These calculated values have been blurred a little, so none is exact

At the approximate HSE06 level, the Lu_Hf-V_O pair in monoclinic HfO2 (P21/c) shows a binding energy (positive if they attract) (between neutral defects) of 3.86 eV.